Surrogate-model predictions for materials that may not exist (not first-principles results).

formula  space group  functional  remark  result
glassy Mg₀.₆₃Al₀.₃₇OxNy (N/(N+O) = 0.19)  -  ML-DFT (r2SCAN)  a learned potential made the glass  formation energy -2.49 eV/atom
SrHg2In2  I4/mmm  ML-DFT (PBEsol)  -  resistivity at 300 K 18.6 μΩ cm